Learned estimates of DFT results for possibly hypothetical materials (not first-principles results)

When diamond(111) contacted by VSi₂ is calculated with ML-r²SCAN, the interface energy is 3.56 J/m².

When CsNiPS₄ (space group P-42m) (at 300 K) is calculated with ML-r2SCAN+rVV10, the isotopically pure lattice thermal conductivity is 1.10 W/(m K).

When Dy₂MnSe₄ (space group Fd-3m) (at 300 K) is calculated with ML-r2SCAN+rVV10, the isotopically pure lattice thermal conductivity is 4.1 W/(m K).

We ran ML-r²SCAN on a (111) slab of ZrAlAg₂SnAu₉ (space group P4/mmm) and found that its work function is 4.61 eV.

We ran ML-r2SCAN+rVV10 on a (111) slab of LaIr₃B (space group Pm-3m) and found that its surface energy is 2.13 J/m².

When 68P₂O₅–32Ta₂O₅ glass (mol%) is calculated with ML-r2SCAN+rVV10 (remark: a learned potential made the glass), the Young's modulus is 66 GPa.

We ran ML-RPBE on a (110) slab of PdAg (space group Pm-3m) and found that its adsorption energy of OOH by RPBE is 4.13 eV.

When a (1-11) slab of CaAs₂Cl₃ (space group P-1) is calculated with ML-r2SCAN+rVV10, the surface energy is 0.27 J/m².

When AgInAs₂O₇ (space group Cm) is calculated with ML-r²SCAN, the static dielectric constant is 9.6.

We ran ML-r²SCAN on neutral Vac_Ge in Ca₃Ta₄V₅CrGe₈ (space group Amm2) (Ge-rich) and found that its formation energy is 3.07 eV.

When Ni₄Pd (space group Immm) is calculated with ML-r2SCAN+rVV10, the shear modulus is 92 GPa.

We ran ML-r2SCAN+rVV10 on a (111) slab of ErSc₃O₆ (space group Ia-3) (remark: 4f levels left out) and found that its ionization energy is 6.18 eV.

We ran ML-r2SCAN+rVV10 on the rhombohedral CdCN₂(01-12)/monoclinic As₂Se₃(010) interface (remark: this method failed a lab check) and found that its work of separation is 0.37 J/m².

We ran ML-GW (G0W0 from HSE06) on Ga₄BiAs₃ (space group P-43m) and found that its estimated band gap is 0.40 eV.

When Li₂CrO₃ (space group Fddd) is calculated with ML-r2SCAN+U, the electron effective mass is 7.7 electron masses.

When Y3Ge5 on 6H-SiC(0001) is calculated with ML-r²SCAN, the interface energy is 1.57 J/m².

When Fe₅₀Y₃₀Cu₂₀ glass is calculated with ML-r²SCAN (remark: a learned potential made the glass), the formation energy is 0.10 eV/atom.

We ran ML-r2SCAN with HSE06 band edges on S vacancy in FeAsS (space group P21/c) (in the growth that favours it most) (remark: further charges may be stable) and found that its formation energy with Fermi level in mid gap is 3.00 eV.

We ran ML-r2SCAN with hybrid band edges on the InGaSb₂–amorphous TiO₂ interface (remark: a learned potential made the glass; this method failed a lab check) and found that its electron barrier is 1.38 eV.

We ran ML-r²SCAN on Cu₂CaV₂O₈ (space group P2₁/c) and found that its electron effective mass is 16.9 electron masses.

We ran ML-r²SCAN on Cu₇Zn₂Al (space group Cmmm) and found that its estimated band gap is 0.00 eV.

We ran ML-r²SCAN on ScRhPd₆ (space group P4/mmm) and found that its shear modulus is 63 GPa.

When Lu₄Sb₂PbC₂O₁₆ (space group I-4) is calculated with ML-r²SCAN, the bulk modulus is 143 GPa.

We ran ML-r2SCAN with HSE06 band edges on V_W in LaWN₃ (lanthanum tungsten nitride) (space group C2/c) (in the growth that favours it most) (remark: further charges may be stable) and found that its formation energy with Fermi level in mid gap is 5.05 eV.